# Output of a DFT surrogate for materials that may not exist (not first-principles results)

Calculations on amorphous Sb oxynitride with 37% N with an ML model of a learned potential yield a density of 5.1 g/cm³.
With an ML model of a learned potential, we obtain for glassy Si–Mg–O–N (22.9 at.% Si, 19.5 at.% Mg, 42 at.% O and 15.5 at.% N) a density of 2.7 g/cm³.
Calculations on glassy Si–Ti–O (26.3 at.% Si, 7 at.% Ti and 66.7 at.% O) with an ML model of a learned potential yield a density of 2.4 g/cm³.
With an ML model of a learned potential, we obtain for amorphous Al50Y33La15Si2 oxide a density of 4.3 g/cm³.
With an ML model of a learned potential, we obtain for glassy GaGeTe (atomic ratio Ga:Ge:Te = 3:7:90) a density of 5.6 g/cm³.
With an ML model of a learned potential, we obtain for amorphous Si64La32Al4 oxynitride with 10% N a density of 3.8 g/cm³.
With an ML model of a learned potential, we obtain for glassy As2Se3 a density of 4.2 g/cm³.
With an ML model of a learned potential, we obtain for amorphous Y65As18La17 oxide a density of 5.0 g/cm³.